crystal	symmetry	case	theory	remark	result
amorphous Si55Ta18Y16Mg11 oxide	-	-	an ML model of a learned potential	-	density ρ 3.86 g/cm3
Re3Pt gate on amorphous ZrO2, interfacial oxygen 7 nm⁻²	-	-	ML-r2SCAN meta-GGA	a learned potential made the glass; this method failed a lab check	gate electrode EWF 5.18 eV
cubic ScPt(110) on tetragonal AlInAs2(112) [zincblende (110)]	-	-	ML-r2SCAN+rVV10 with HSE06 band edges	this method failed a lab check	electron Schottky barrier 0.45 eV
junction between InP0.8125As0.1875 and InP0.75As0.25 grown on InP(001)	-	-	ML-HSE06 with spin–orbit coupling	this method failed a lab check	VBM of InAs0.1875P0.8125 relative to InAs0.25P0.75 -0.04 eV
Sb(0001) on RuB2(210) (ruthenium diboride structure)	-	-	ML-r2SCAN+rVV10	this method failed a lab check	interfacial work of separation 1.24 J/m²
TaN(10-11) (P-62m) on tetragonal Cu2CdGeSe4(001)	-	-	ML-r2SCAN+rVV10 with HSE06 band edges	this method failed a lab check	electron Schottky barrier 0.22 eV
Y(10-10)/1L MoSSe (S side down) contact	-	-	ML-r2SCAN+rVV10 with HSE06 band edges	this method failed a lab check	electron Schottky barrier 0.73 eV
tetragonal BCuSe2	#122	Mg_Cu	ML-DD-RSH-CAM	further charges may be stable	trap level Et − Ev (1+/0) 2.62 eV
amorphous Ta2O5-TiO2-TeO2 (molar ratio 41.8:38.3:19.9)	-	-	ML-r2SCAN meta-GGA	a learned potential made the glass	total dielectric constant (electronic + ionic) 21.3
orthorhombic N2SiZn	#33	As_Si	an ML model of the study of a defect (r2SCAN, against HSE06's band edges)	further charges may be stable	defect formation energy for a midgap Fermi level, minimized over the allowed atomic chemical potentials 2.51 eV
monoclinic FeP (100)	#14	-	ML-r2SCAN meta-GGA	-	workfunction 5.04 eV
1T-PtTe2(0001) on cubic RbI(100)	-	-	ML-r2SCAN+rVV10 with HSE06 band edges	this method failed a lab check	electron Schottky barrier 2.94 eV
orthorhombic CaCl4Cs2 (010)	#55	-	ML-r2SCAN meta-GGA	-	E_vac − E_VBM 6.38 eV
KCu2AsS3	P-1	-	ML-r2SCAN meta-GGA	-	formation energy -0.54 eV/atom
monoclinic AcLu3S6 (10-3)	#11	-	ML-r2SCAN meta-GGA	-	E_surf 0.74 J/m²
amorphous Si71Ca19B10 oxynitride with 44% N	-	-	ML-r2SCAN+rVV10	a learned potential made the glass	E-modulus 113 GPa
amorphous SiO2-Y2O3-Al2O3 (molar ratio 93.6:4.3:2.1)	-	-	ML-HSE06 hybrid DFT	a learned potential made the glass	predicted bandgap energy with band tails included 6.15 eV
monoclinic Ga2S5SrZn	#4	-	ML-HSE06 hybrid DFT	-	predicted bandgap 3.47 eV
tetragonal LaMgRbSe3	#121	-	ML-r2SCAN+rVV10	-	electron effective mass 0.83 m0
tetragonal MnPd9Ta2	#123	-	ML-r2SCAN meta-GGA	-	Drude plasma energy ħΩ_p 2.36 eV
MnSi2P4	Cm	(33-1) surface	ML-RPBE	-	DFT-RPBE adsorption energy E_ads of O -0.22 eV
t-HfO2(100)/trigonal MgI2(0001) junction	-	-	ML-r2SCAN+rVV10	this method failed a lab check	interfacial work of separation 0.37 J/m²
trigonal Al2BaKSb2	#164	-	ML-r2SCAN meta-GGA	-	shear modulus μ 17.2 GPa
monoclinic B3Ba8F15N6Ru2	#9	-	ML-r2SCAN meta-GGA	-	electron effective mass 8.3 m0
ZrAl3/AlGaAs2(001) interface	-	-	ML-r2SCAN meta-GGA	-	interfacial energy 0.87 J/m²
CsKSb2O4	C2	-	ML-r2SCAN meta-GGA	-	ε∞ (r2SCAN) 3.33
RhS (2L)	-	-	ML-r2SCAN+rVV10	this method failed a lab check	work of adhesion 0.521 J/m²
Ta	Im-3m	dilute Ti solute	ML-r2SCAN meta-GGA	-	solution energy relative to the elemental solute 0.30 eV
crystalline Zr3WC4 gate on amorphous Al2O3, interfacial oxygen 4.5 nm⁻²	-	-	ML-r2SCAN meta-GGA	a learned potential made the glass	rigid work of separation 2.52 J/m²
orthorhombic Hf2Nb9Tc (102)	#51	-	ML-r2SCAN meta-GGA	-	workfunction 3.84 eV
rhombohedral Al2Li3O4	#166	-	ML-r2SCAN meta-GGA	-	formation energy -2.58 eV/atom
GaSn3O8	Cc	-	ML-r2SCAN+U	-	shear modulus μ 73 GPa